Surrogate-model predictions

wurtzite beryllium oxide (P6$_{3}$mc), vacancy–Ni complex (v$_\text{Be}$–Ni$_\text{i}$) / ML-HSE06 (remark: shallow levels aren't counted) / transition level above valence band (-2/-4) 9.46 eV
h-BN (P63/mmc), C on N's site next to Sn on B's site / surrogate HSE06 (remark: shallow levels aren't counted) / transition level above valence band (0/-2) 4.88 eV
rutile germanium dioxide (P4$_{2}$/mnm), Na–Ni complex (Na$_\text{i}$–Ni$_\text{i}$) / ML-predicted HSE06 (remark: shallow levels aren't counted) / transition level above valence band (+2/+1) 2.61 eV
IGZO (P2/m), B–Y complex (B$_\text{In}$–Y$_\text{In}$), atomically ordered alloy / ML-predicted HSE06 (remark: shallow levels aren't counted) / transition level above valence band (+2/+1) 0.03 eV
zincblende zinc selenide (F-43m), vacancy–Ni complex (v$_\text{Zn}$–Ni$_\text{i}$) / estimated HSE06 (remark: shallow levels aren't counted) / transition level above valence band (-1/-2) 2 eV
α-quartz silica, Nb–O complex (Nb$_\text{Si}$–O$_\text{i}$) / surrogate HSE06 (remark: shallow levels aren't counted) / transition level above valence band (-1/-2) 7.45 eV
theta-Al2O3 (C2/m), vacancy of Al next to interstitial O / estimated HSE06 (remark: shallow levels aren't counted) / transition level above valence band (0/-1) 1.44 eV
3C-gallium phosphide, F–Y complex (F$_\text{P}$–Y$_\text{Ga}$) / ML-estimated HSE06 (remark: shallow levels aren't counted) / transition level above valence band (+2/+1) 0.84 eV